Estimates for ideal, clean interfaces

Calculations on cubic RbCaF3(110) covered by tetragonal Sn(100) with ML-estimated r2SCAN+rVV10 (remark: this method failed a lab check: work of separation) yield a work of interfacial separation of 0.46 J/m².

With ML-estimated r2SCAN+rVV10, we obtain for rhombohedral InGaZnO4(11-20) covered by cubic TiW(111) [bcc (111)] (remark: this method failed a lab check: work of separation) a work of interfacial separation of 3.84 J/m².

Calculations on tetragonal BAsO4(100) covered by spinel Co3O4(110) with ML-estimated r2SCAN+rVV10 yield a work of interfacial separation of 0.98 J/m².

With ML-estimated r2SCAN+rVV10, we obtain for Fm-3m SrSe(100) on Pnma Sr2Ge(100) a work of interfacial separation of 0.66 J/m².

Calculations on Cu(001)/PtSi(210) (MnP structure) with ML-estimated r2SCAN+rVV10 (remark: this method has passed no lab check, and failed one on pairs that react) yield a work of separation (WoS) of 2.65 J/m².

With ML-estimated r2SCAN+rVV10, we obtain for hexagonal LaCu2(10-11) covered by cubic Ir(110) a work of interfacial separation of 4.26 J/m².

With ML-estimated r2SCAN+rVV10, we obtain for Cu3Au-type PaIr3(111) covered by cubic YB6(111) a work of interfacial separation of 4.77 J/m².

Calculations on cubic CdTe(110) covered by fcc Pt(100) with ML-estimated r2SCAN+rVV10 (remark: this method failed a lab check: work of separation) yield a work of interfacial separation of 2.15 J/m².

With ML-estimated r2SCAN+rVV10, we obtain for Zn(0001)/Zr-terminated SrZrO3(010) (orthorhombic perovskite structure) (remark: this method failed a lab check: a work of adhesion's change between two substrates) a work of separation (WoS) of 0.81 J/m².

Calculations on hexagonal Pd2Si(10-10) covered by fcc Co(111) with ML-estimated r2SCAN+rVV10 yield a work of interfacial separation of 3.56 J/m².

With ML-estimated r2SCAN+rVV10, we obtain for hexagonal TaB2(0001) covered by rutile IrO2(110) a work of interfacial separation of 4.64 J/m².

With ML-estimated r2SCAN+rVV10, we obtain for orthorhombic NiSi(001) covered by hexagonal Mg(10-10) a work of interfacial separation of 2.3 J/m².

Calculations on cubic ScS(100) covered by fcc Pd(111) with ML-estimated r2SCAN+rVV10 yield a work of interfacial separation of 2.95 J/m².

With ML-estimated r2SCAN+rVV10, we obtain for hexagonal Li3P(0001) covered by hexagonal CdS(0001)A a work of interfacial separation of 1.27 J/m².

With ML-estimated r2SCAN+rVV10, we obtain for P63/mmc Cd(0001) on Fm-3m Li2S(111) (remark: this method failed a lab check: work of separation) a work of interfacial separation of 0.39 J/m².

Calculations on hexagonal AuSn(10-11) covered by hexagonal VP(10-10) with ML-estimated r2SCAN+rVV10 yield a work of interfacial separation of 1.45 J/m².

With ML-estimated r2SCAN+rVV10, we obtain for tetragonal MnIr(110) covered by WC-type ZrTe(10-10) a work of interfacial separation of 2 J/m².

With ML-estimated r2SCAN+rVV10, we obtain for HfO2(010) [Pbca] covered by cubic YZn(110) (remark: this method failed a lab check: work of separation) a work of interfacial separation of 1.86 J/m².

Calculations on orthorhombic Pd2B(010) covered by orthorhombic AuSn4(010) with ML-estimated r2SCAN+rVV10 yield a work of interfacial separation of 1.85 J/m².

With ML-estimated r2SCAN+rVV10, we obtain for tetragonal MoO2(001) covered by MAX-phase Ti2GaN(0001) a work of interfacial separation of 3.92 J/m².

With ML-estimated r2SCAN+rVV10, we obtain for cubic SrF2(111) covered by CsCl-type LiTl(111) (remark: this method failed a lab check: work of separation) a work of interfacial separation of 0.67 J/m².

With ML-estimated r2SCAN+rVV10, we obtain for hexagonal Pt2Ge(10-10) covered by tetragonal Ta2B(211) a work of interfacial separation of 4.43 J/m².

Calculations on rhombohedral NdAlO3(0001) covered by oP10-CrB4(001) with ML-estimated r2SCAN+rVV10 (remark: this method failed a lab check: work of separation) yield a work of interfacial separation of 1.79 J/m².

Calculations on δ-Ni2Si(101) covered by hexagonal PtSn(10-10) with ML-estimated r2SCAN+rVV10 yield a work of interfacial separation of 2.38 J/m².